# Learned estimates of DFT results for possibly hypothetical materials

With ML-DFT (r2SCAN), we obtain for ThBr2Cl2 (#71) a r2SCAN gap without the coupling of 3.71 eV.
Calculations on Cs2TaSF5 (#107) with ML-DFT (r2SCAN) yield a r2SCAN gap without the coupling of 4.40 eV.
Calculations on RbBaScWO6 (#216) with ML-DFT (r2SCAN) yield a r2SCAN gap without the coupling of 2.70 eV.
Calculations on C14H17SP2 (#2) with ML-DFT (r2SCAN) yield a r2SCAN gap without the coupling of 2.40 eV.
With ML-DFT (r2SCAN), we obtain for Fr6K3AlGa2F18 (P2221) a r2SCAN gap without the coupling of 6.28 eV.
Calculations on PdSiS3 (#12) with ML-DFT (r2SCAN) yield a r2SCAN gap without the coupling of 1.52 eV.
Calculations on Li3Ta4O12 (#1) with ML-DFT (r2SCAN) yield a r2SCAN gap without the coupling of 1.11 eV.
Calculations on CaPbO3 (C2/c) with ML-DFT (r2SCAN) yield a r2SCAN gap without the coupling of 1.31 eV.
With ML-DFT (r2SCAN), we obtain for Rb2AgF3 (#71) a r2SCAN gap without the coupling of 2.65 eV.
Calculations on YCdScTe4 (Imma) with ML-DFT (r2SCAN) yield a r2SCAN gap without the coupling of 0.42 eV.
Calculations on K4La3CeS8 (#166) with ML-DFT (r2SCAN) yield a r2SCAN gap without the coupling of 1.12 eV.
With ML-DFT (r2SCAN), we obtain for C2H8S3CdN (P21/c) a r2SCAN gap without the coupling of 3.45 eV.
Calculations on RbAsF4 (#55) with ML-DFT (r2SCAN) yield a r2SCAN gap without the coupling of 5.61 eV.
Calculations on Gd2(CO3)3 (#199) with ML-DFT (r2SCAN) yield a r2SCAN gap without the coupling of 5.12 eV.
With ML-DFT (r2SCAN), we obtain for K2TeBr2H4 (#87) a r2SCAN gap without the coupling of 3.78 eV.
With ML-DFT (r2SCAN), we obtain for Ca2MgTeO6 (#87) a r2SCAN gap without the coupling of 3.90 eV.